Machine-learning estimates, not calculations

estimated r2SCAN+rVV10 gives Fm-3m Ca(111) on Pnma HfSi(210) an ideal work of separation of 1.7 J/m^2.